Rough figures, taken from calculations and perturbed at random

We ran approximate HSE06 on a complex of Ca replacing an Al atom and a V_Al vacancy in wurtzite AlN (remark: Ca_Al–v_Al(+2) can rearrange into a lower defect; the host may rearrange around Ca_Al–v_Al(+2); Ca_Al–v_Al can rearrange into a lower defect; v_Al can rearrange into a lower defect) and found that its stabilization energy of the pair in Ca_Al(+1) + v_Al(+1) → Ca_Al–v_Al(+2) is 2.11 eV. We ran approximate HSE06 on a vacancy of Si next to interstitial O in 4H-SiC (remark: v_Si–O_i(0) can rearrange into a lower defect; v_Si–O_i can rearrange into a lower defect; v_Si can rearrange into a lower defect) and found that its complex binding energy, v_Si(0) + O_i(0) → v_Si–O_i(0) is 3.41 eV. We ran approximate HSE06 on a W_Hf substitution next to a V_Hf vacancy in Hf0.5Zr0.5O2 in hafnia's polar orthorhombic form, with Hf and Zr in alternate (001) planes (remark: W_Hf–v_Hf can rearrange into a lower defect; v_Hf can rearrange into a lower defect; a level of W_Hf–v_Hf may be missing) and found that its stabilization energy of the pair in W_Hf(+2) + v_Hf(-4) → W_Hf–v_Hf(-2) is 1.7 eV. When a nearest-neighbor pair of a Pt_Si substitution and In substituting for Si in diamond cubic Si in Fd-3m is calculated with approximate HSE06, the energy gain upon In_Si(-1) + Pt_Si(0) → In_Si–Pt_Si(-1) is 0.77 eV. When Cd at a site normally held by Ga next to P substituting for N in wurtzite GaN in P63mc is calculated with approximate HSE06 (remark: Cd_Ga–P_N can rearrange into a lower defect), the binding energy in the neutral charge state is 0.6 eV. We ran approximate HSE06 on C on O's site next to P on Si's site in alpha-quartz SiO2 in P3221 and found that its energy gain upon C_O(-1) + P_Si(+1) → C_O–P_Si(0) is 2.35 eV. We ran approximate HSE06 on an Al_Hf substitution paired with a La_Hf substitution in baddeleyite-type HfO2 (remark: the host may rearrange around Al_Hf–La_Hf(+1); a lower state of Al_Hf–La_Hf(+1) may be missing; the host may rearrange around Al_Hf(+1)) and found that its binding energy associated with Al_Hf(+1) + La_Hf(0) → Al_Hf–La_Hf(+1) is 1.9 eV.